Surrogate-model predictions for known or invented materials (not first-principles results):

With ML-r2SCAN+U, we obtain for Cu4Gd2AsPO12 (space group I-42m, no. 121) (temperature: 300 K) a kL (no isotope scattering) of 2.04 W m-1 K-1.
With ML-r2SCAN+rVV10, we obtain for Zr2Sn3S7 (space group P4_2/mnm, no. 136) (temperature: 300 K) a kL (no isotope scattering) of 0.90 W m-1 K-1.
With ML-r2SCAN, we obtain for CuLiF6 (space group R-3, no. 148) (temperature: 300 K) a kL (no isotope scattering) of 3.7 W m-1 K-1.
Calculations on Pb2MnGdO7 (space group Cmme, no. 67) (temperature: 300 K) with ML-r2SCAN+U yield a kL (no isotope scattering) of 2.72 W m-1 K-1.